Machine-learning estimates, not calculations

According to ML-predicted r2SCAN+rVV10, Fm-3m TiC(100) on F-43m TmNiSb(110) (remark: this method failed a lab check: work of separation) has an interface separation energy of 1.99 J/m2.

According to ML-predicted r2SCAN+rVV10, a fluorite-type NiSi<sub>2</sub> (111)/cubic KBr (100) junction (remark: this method failed a lab check: work of separation) has an interface separation energy of 0.32 J/m2.

At the ML-predicted r2SCAN+rVV10 level, an orthorhombic Zr<sub>3</sub>AlN (001)/cubic Pd<sub>3</sub>Sn (110) junction shows an interface separation energy of 3.87 J/m2.

At the ML-predicted r2SCAN+rVV10 level, Im-3m Ta(100) on C2/m NbTe2(10-1) shows an interface separation energy of 2.42 J/m2.

According to ML-predicted r2SCAN+rVV10, a CsCl-type LiTl (110)/cubic Nb<sub>3</sub>Al<sub>2</sub>C (100) junction has an interface separation energy of 2.04 J/m2.

According to ML-predicted r2SCAN+rVV10, a D03 LaMg<sub>3</sub> (110)/bcc W (110) junction has an interface separation energy of 3.03 J/m2.

According to ML-predicted r2SCAN+rVV10, the Zn (0001)/La-ended X1 oxyorthosilicate-type La<sub>2</sub>SiO<sub>5</sub> (010) interface (remark: this method failed a lab check: a work of adhesion's change between two substrates) has a work of interfacial separation per unit area of 0.78 J/m2.

According to ML-predicted r2SCAN+rVV10, a TaN (10-10) [P-6m2]/Heusler Co<sub>2</sub>MnGe (111) junction has an interface separation energy of 2.93 J/m2.